Estimates, from a fitted model

Columns: ML-estimated C_44 [GPa]; ML-estimated thermal conductivity [W/(m K)]; ML-estimated volume per atom [Å³ per atom]; ML-estimated incompressibility [GPa]
KNdO₂, 32.4 4.03 17.65 76
In₁.₇Sn₀.₃O₃.₁₀₄, 67 6.0 12.44 179
Na4O12Si3Sn2 (space group R-3), 47.1 3.26 12.30 83
ZrGe₁.₃₇₉Si₀.₅₉₁, 89 19.9 17.66 123
Hf₀.₉La₀.₁O₁.₉₀₉, 80 3.37 11.98 190
CeO₁₂, 5.1 1.79 15.52 15.7
CaAsPbF11, 15.0 1.06 14.76 28.9
C₂O₇Sm₂, 43.6 1.53 11.89 106